Learned estimates of DFT results (not calculations):

ML-r²SCAN with hybrid band edges run on amorphous Si0.7Lu0.3Se1.13N0.48 on InGaAs2 (remark: a learned potential made the glass; this method failed a lab check) finished: conduction band discontinuity (barrier for electrons) = 2.51 eV
ML-r²SCAN+rVV10 run on (001)-oriented Cs1 Ga4 Se6 Tl3 surface [C2/m] finished: E_vac − E_VBM = 3.77 eV
ML-DFT (r2SCAN) run on Ga2 H2 Se5 Te4 [Pm], Te_H–H_Te double antisite, charge: 0 finished: antisite pair formation energy (nearby sites) = 1.18 eV
ML-hybrid DFT (HSE06) run on ZnSnP2 [I-42d], Al on Sn's site (remark: further charges may be stable) finished: acceptor ionization energy (0/1−) = 0.03 eV